# Learned estimates of DFT results for possibly hypothetical materials (not calculations)

- Sr2CaPtO6 in P21/c, monoclinic: ML-r2SCAN meta-GGA average phonon frequency ⟨ω⟩ 300 1/cm